Machine-learning estimates, not calculations

compound & theory & remark & work of separation [J m⁻²] \\
\hline
Pm-3m LaPb3(100) on Pm-3m Ca3PN(110) & ML-estimated r2SCAN+rVV10 & this method failed a lab check: work of separation & 0.77 \\
cubic TiW (100) [bcc (100)] on top of fcc Ac (100) & ML-estimated r2SCAN+rVV10 & - & 2.05 \\
cubic GaAs (110) on top of hexagonal SrAgP (101̄0) & ML-estimated r2SCAN+rVV10 & - & 0.55 \\
tetragonal Mo₅Ge₃ (110) on top of cubic NaBr (110) & ML-estimated r2SCAN+rVV10 & this method failed a lab check: work of separation & 0.69 \\
tetragonal Hf₃Si₂ (100) on top of orthorhombic HfSi (210) & ML-estimated r2SCAN+rVV10 & - & 3.1 \\
hexagonal LaSeF (101̄2) on top of hexagonal CaAgAs (101̄0) & ML-estimated r2SCAN+rVV10 & - & 1.28 \\
CsCl-type ThTe (110) on top of tetragonal Mo₂B (001) & ML-estimated r2SCAN+rVV10 & - & 2.88 \\
P63/mmc WB2(0001) on P63/mmc Mg(10-11) & ML-estimated r2SCAN+rVV10 & - & 3.08 \\
tetragonal CdSnAs₂ (110) on top of rhombohedral BaGeF₆ (101̄0) & ML-estimated r2SCAN+rVV10 & - & 0.27 \\
hexagonal SrPd₅ (101̄0) on top of cubic ZnSe (100) & ML-estimated r2SCAN+rVV10 & this method failed a lab check: work of separation & 1.66 \\
tetragonal Co₂B (101) on top of orthorhombic RuB₂ (110) & ML-estimated r2SCAN+rVV10 & - & 4.16 \\
hexagonal Ni₃N (112̄1) on top of tetragonal Ta₂Si (101) & ML-estimated r2SCAN+rVV10 & - & 4.82 \\
Pm-3m TaIr3(111) on P6/mmm SrPd5(0001) & ML-estimated r2SCAN+rVV10 & - & 4.49 \\
hexagonal CuScO₂ (112̄0) on top of perovskite KMgH₃ (110) & ML-estimated r2SCAN+rVV10 & - & 1.15 \\
β-Mo₂N (001) on top of cubic ZrOS (100) & ML-estimated r2SCAN+rVV10 & this method failed a lab check: work of separation & 1.93 \\
La (001) deposited on GeO₂ (101) (rutile structure) & ML-estimated r2SCAN+rVV10 & this method failed a lab check: a work of adhesion's change between two substrates & 3.83 \\
hexagonal Ta₂AlC (0001) on top of c-BN (111)B & ML-estimated r2SCAN+rVV10 & this method failed a lab check: work of separation & 3.43 \\
Os (0001) deposited on ZnTiO₃ (0001) (ilmenite structure) & ML-estimated r2SCAN+rVV10 & this method failed a lab check: a work of adhesion's change between two substrates & 1.29 \\
orthorhombic Pt₂Ge₃ (001) on top of cementite-type Cr₃C (010) & ML-estimated r2SCAN+rVV10 & - & 4.19 \\
cubic LaPt₂ (110) on top of rhombohedral KLaTe₂ (112̄0) & ML-estimated r2SCAN+rVV10 & this method failed a lab check: work of separation & 1.28 \\
orthorhombic LaRh (111) on top of tetragonal TiAlN₂ (001) [rock salt (100)] & ML-estimated r2SCAN+rVV10 & - & 2.04 \\
NiAl (110) deposited on Ti-terminated Ti₂SnC (0001) (211 MAX structure) & ML-estimated r2SCAN+rVV10 & this method has passed no lab check, and failed one on pairs that react & 4.13 \\
monoclinic Bi₂In₄S₉ (100) on top of orthorhombic SiS₂ (010) & ML-estimated r2SCAN+rVV10 & - & 0.16 \\
orthorhombic Cu₃Sn (100) on top of cubic HfRu (110) & ML-estimated r2SCAN+rVV10 & - & 3.28 \\
C2/c Y2GeO5(20-1) on Cmcm CaSO4(001) & ML-estimated r2SCAN+rVV10 & - & 1.03 \\
orthorhombic Hf₃AlN (001) on top of TiO₂ (101) [I4₁/amd] & ML-estimated r2SCAN+rVV10 & this method failed a lab check: work of separation & 2.36 \\
tetragonal MoO₂ (100) on top of orthorhombic SnS (100) & ML-estimated r2SCAN+rVV10 & this method failed a lab check: work of separation & 0.38 \\
cubic Ir (111) on top of cubic HfB₁₂ (111) & ML-estimated r2SCAN+rVV10 & - & 5.86 \\
cubic VN (100) on top of C15 MgCu₂ (111) & ML-estimated r2SCAN+rVV10 & - & 1.93 \\
Sn (100) deposited on Y₂Si₂O₇ (110) (thortveitite structure) & ML-estimated r2SCAN+rVV10 & this method failed a lab check: a work of adhesion's change between two substrates & 0.48 \\
I4/mmm In(001) on P63/mmc Re(10-11) & ML-estimated r2SCAN+rVV10 & - & 3.04 \\
tetragonal MoO₂ (101) on top of tetragonal Zr₉S₂ (101) & ML-estimated r2SCAN+rVV10 & - & 3.66 \\